Estimates, from a fitted model

For each compound: ML-estimated band gap [eV]; ML-estimated point of fusion [K]; ML-estimated bulk modulus [gigapascals]; ML-estimated high-frequency relative permittivity; ML-estimated atomic volume Ω [Å³]
Ca3Ge0.6Si0.4O 0.8 1846 67 13.7 21.2
GdBS₂O 3.3 1375 63 4.99 17.88
Na4SO5 5.1 1064 47 2.21 12.61
Li₂O₆Pt₃Zr 1.6 1558 150 6.7 11.12
K2RuCl4O2 1.7 625 15 3.66 23.4
Cs₂ZrI₅.₉₄Br₀.₀₆ 2.3 1008 11 4.06 43.8
Ga₀.₈B₀.₂P 2.1 1572 100 9.3 18.44
Zn0.4Cd0.6Cu2SnS4 1.4 1214 68 7.4 20.8
Sr2CoSi0.4Ge1.6O7 3.4 1734 90 2.92 14.57
Ho₀.₉₆Lu₀.₀₄VO₄ 3.8 2068 140 3.99 13.21
Cu₂NF (Fm3̄m) 1.7 822 74 6.1 11.88
Te0.55PbSe0.35S0.097O0.003 0.31 1154 45 24.9 30.8
InP₀.₆Sb₀.₄ 0.60 985 60 12.2 28.7
Al₁.₇Cr₀.₃O₃ 4.7 2250 220 3.20 9.25
SrCu₂Si₀.₉₉Ge₀.₀₁S₄ 3.0 1329 73 5.7 20.0
Sn₀.₇Ge₀.₃Se 0.9 905 36 15.3 25.7